Estimated by a model fitted to DFT

ML-estimated HSE06 gives Be substituting for Zr next to a Lu atom occupying a Zr site in monoclinic ZrO2 (remark: shallow levels aren't counted) a ε(-1/-3) above the valence band maximum of 1.84 eV.
ML-predicted HSE06 predicts that C on O's site next to In on Ge's site in quartz-type GeO2 (remark: shallow levels aren't counted) has a 0/-1 thermodynamic level (from VBM) of 3.83 eV.